Machine-learning estimates, not calculations

the P6₃/mmc PtSb(101̄0)/P6/mmm YGa₂(101̄1) interface was studied in ML-predicted r²SCAN+rVV10, where its work of separation per unit area equals 1.63 J/m2.